# Learned estimates of DFT results (not first-principles results)

We ran ML-r2SCAN and r2SCAN+rVV10 on SnZnAg2O2S2 (C2) and found that its ε(0) is 11.1.
When In2Na2Te3Se (C2) is calculated with ML-r2SCAN and r2SCAN+rVV10, the ε(0) is 8.7.
We ran ML-r2SCAN+U and PBEsol+U on Pu2O2S (P-3m1) and found that its ε(0) is 19.9.
When rhombohedral MnCoLa2O6 is calculated with ML-PBEsol+U, the ε(0) is 28.9.